# Estimates from a network trained on simulations for possibly hypothetical materials (not first-principles results)

Calculations on trigonal BiKGeTe₃ (#156) with ML-r²SCAN+rVV10 shifted to the HSE06 gap yield a birefringence at long wavelengths of 0.49.
With ML-r²SCAN+rVV10 shifted to the HSE06 gap, we obtain for triclinic C₂₂H₂₂CoN₈O₄ (#2) a birefringence at long wavelengths of 0.30.
With ML-r²SCAN shifted to the HSE06 gap, we obtain for rhombohedral ZrPr₂CaO₆ (#148) a birefringence at long wavelengths of 0.078.
Calculations on tetragonal Ba₄SiTe₅ (#79) with ML-r²SCAN+rVV10 shifted to the HSE06 gap yield a birefringence at long wavelengths of 0.079.
With ML-r²SCAN+rVV10 shifted to the HSE06 gap, we obtain for triclinic C₁₀H₁₅N₉Ni (#2) a birefringence at long wavelengths of 0.29.
Calculations on Mo6H18I4N2Pb (P21/c) with ML-r²SCAN shifted to the HSE06 gap with spin–orbit coupling yield a birefringence at long wavelengths of 0.29.
Calculations on orthorhombic Li₂OHI (#62) with ML-r²SCAN shifted to the HSE06 gap with spin–orbit coupling yield a birefringence at long wavelengths of 0.038.
With ML-r²SCAN+rVV10 shifted to the HSE06 gap, we obtain for Zn2Br3Cl (P-4m2) a birefringence at long wavelengths of 0.0184.
Calculations on triclinic Mn₂SrSF₅ (#1) with ML-r²SCAN+U shifted to the HSE06 gap yield a birefringence at long wavelengths of 0.32.
With ML-r²SCAN shifted to the HSE06 gap, we obtain for monoclinic SrBaSiO₄ (#11) a birefringence at long wavelengths of 0.030.
Calculations on orthorhombic BiV₂O₉I (#57) with ML-r²SCAN shifted to the HSE06 gap yield a birefringence at long wavelengths of 0.119.
Calculations on triclinic Mn₃V₂SnP₆S₂₄ (#1) with ML-r²SCAN+U shifted to the HSE06 gap yield a birefringence at long wavelengths of 0.29.
With ML-r²SCAN+rVV10 shifted to the HSE06 gap, we obtain for KSrPrBr6 (P-31c) a birefringence at long wavelengths of 0.0196.
With ML-r²SCAN shifted to the HSE06 gap, we obtain for Rb2LiGaH6 (P-3m1) a birefringence at long wavelengths of 0.034.
Calculations on rhombohedral As₂GaO₇B₂ (#155) with ML-r²SCAN+U shifted to the HSE06 gap yield a birefringence at long wavelengths of 0.132.
Calculations on orthorhombic Ni₂Mn₂NaGe₂O₉ (#43) with ML-r²SCAN+U shifted to the HSE06 gap yield a birefringence at long wavelengths of 0.053.